These calculated values have been blurred a little, so none is exact

Task: estimate the approximate HSE06 result for gallium in place of one aluminum atom next to the aluminum vacancy in sapphire (Al2O3) (remark: Ga_Al–v_Al can rearrange into a lower defect; v_Al can rearrange into a lower defect).
Answer: binding energy (positive if they attract) (Ga_Al(0) + v_Al(-3) → Ga_Al–v_Al(-3)) 0.45 eV

Q: What does approximate HSE06 give for a La_Hf substitution next to lutetium on the hafnium site in m-HfO2 (remark: the host may rearrange around La_Hf–Lu_Hf(+2); the host may rearrange around La_Hf(+2))?
A: The binding energy evaluated at the host's own trapped hole's level is 1.07 eV.